# Approximate values from a learned model for materials that may not exist

With ML-DD-RSH-CAM, we obtain for Ge on As's site in As2Se3 in C2/m (remark: further charges may be stable) a (+/0) CTL below the CBM of 0.63 eV. With ML-r2SCAN+rVV10 with HSE06 band edges, we obtain for a hydrogen-site vacancy in monoclinic C12H18Cr2Cl6S2 in #15 (remark: further charges may be stable) a (+/0) CTL below the CBM of 3.22 eV. Calculations on a selenium interstitial in cubic Sc3InSe6 in #206 with ML-r2SCAN with HSE06 band edges (remark: further charges may be stable) yield a (+/0) CTL below the CBM of 0.71 eV. Calculations on V on Zn's site in MgZn2O3 in Imm2 with ML-HSE06 (remark: further charges may be stable) yield a (+/0) CTL below the CBM of 0.24 eV. With ML-DD-RSH-CAM, we obtain for substitutional aluminum on the magnesium site in trigonal Cu2Mg2Sr3As4 in #164 (remark: further charges may be stable) a (+/0) CTL below the CBM of 0.04 eV. With ML-DD-RSH-CAM, we obtain for substitutional nitrogen on the oxygen site in tetragonal SnO2 (tin dioxide) in #136 (remark: further charges may be stable) a (+/0) CTL below the CBM of 2.75 eV. Calculations on Mn on Sc's site in Sc2S3 in Fddd with ML-HSE06 (remark: further charges may be stable) yield a (+/0) CTL below the CBM of 1.47 eV. With ML-HSE06, we obtain for substitutional antimony on the tin site in tetragonal SnF4 (tin(IV) fluoride) in #139 (remark: further charges may be stable) a (+/0) CTL below the CBM of 1.06 eV. Calculations on substitutional cerium on the mercury site in tetragonal GaHg2AgS4 in #121 with ML-r2SCAN with HSE06 band edges (remark: further charges may be stable) yield a (+/0) CTL below the CBM of 0.00 eV. Calculations on the hydrogen interstitial in cubic K3SbO3 in #198 with ML-r2SCAN with HSE06 band edges (remark: further charges may be stable) yield a (+/0) CTL below the CBM of 1.97 eV. With ML-HSE06, we obtain for an oxygen interstitial in trigonal CdZnH2SO6 in #157 (remark: further charges may be stable) a (+/0) CTL below the CBM of 3.82 eV. With ML-r2SCAN with HSE06 band edges, we obtain for a nitrogen antisite on the gallium site in trigonal ordered Ga0.5Al0.5N in #156 (remark: further charges may be stable) a (+/0) CTL below the CBM of 2.20 eV. With ML-r2SCAN with HSE06 band edges, we obtain for a germanium-site vacancy in orthorhombic ZrAg2GeS4 in #31 (remark: further charges may be stable) a (+/0) CTL below the CBM of 1.52 eV. Calculations on a germanium-site vacancy in tetragonal Ba4GeP4 in #137 with ML-HSE06 (remark: further charges may be stable) yield a (+/0) CTL below the CBM of 0.10 eV. With ML-r2SCAN with HSE06 band edges, we obtain for interstitial W in TiWO5 in P-1 (remark: further charges may be stable) a (+/0) CTL below the CBM of 0.09 eV. Calculations on substitutional tantalum on the titanium site in monoclinic Ti4Lu2O11 in #15 with ML-r2SCAN with HSE06 band edges (remark: further charges may be stable) yield a (+/0) CTL below the CBM of 0.63 eV. With ML-r2SCAN with HSE06 band edges, we obtain for substitutional fluorine on the oxygen site in orthorhombic H3O5KS in #33 (remark: further charges may be stable) a (+/0) CTL below the CBM of 3.29 eV. Calculations on substitutional gadolinium on the strontium site in monoclinic Sr3B2O6 in #15 with ML-r2SCAN with HSE06 band edges (remark: further charges may be stable; 4f levels left out) yield a (+/0) CTL below the CBM of 0.70 eV. Calculations on a rubidium interstitial in tetragonal AgRbO in #139 with ML-HSE06 (remark: further charges may be stable) yield a (+/0) CTL below the CBM of 0.10 eV. Calculations on interstitial O in WO(As2O7) in C2/m with ML-HSE06 (remark: further charges may be stable) yield a (+/0) CTL below the CBM of 2.20 eV. With ML-HSE06, we obtain for substitutional phosphorus on the nitrogen site in rhombohedral MgB9N in #166 (remark: further charges may be stable) a (+/0) CTL below the CBM of 2.24 eV. With ML-HSE06, we obtain for substitutional chlorine on the oxygen site in triclinic AlLa7I9O6 in #2 (remark: further charges may be stable) a (+/0) CTL below the CBM of 0.49 eV. Calculations on Si on N's site in Sr7TiN6 in Pbcn with ML-HSE06 (remark: further charges may be stable) yield a (+/0) CTL below the CBM of 1.30 eV. Calculations on Te on Sb's site in YPtSb in F-43m with ML-DD-RSH-CAM (remark: further charges may be stable) yield a (+/0) CTL below the CBM of 0.00 eV.